Machine-learning estimates, not calculations

## cubic NbRh$_{3}$(100) grown on cubic KZnF$_{3}$(100)
ML-r²SCAN+rVV10 results
remark: this method failed a lab check: work of separation
work per unit area to separate the interface into two free surfaces: 1.75 J/m²

## hexagonal Tc(10-11) grown on tetragonal Mo$_{5}$Si$_{3}$(101)
ML-r²SCAN+rVV10 results
work per unit area to separate the interface into two free surfaces: 5.06 J/m²

## P42/mnm RuO2(110) on R-3m LaCuO2(01-12)
ML-r²SCAN+rVV10 results
remark: this method failed a lab check: work of separation
work per unit area to separate the interface into two free surfaces: 1.86 J/m²

## tetragonal NbAs(001) grown on trigonal Ti$_{6}$O(10-10)
ML-r²SCAN+rVV10 results
work per unit area to separate the interface into two free surfaces: 5.45 J/m²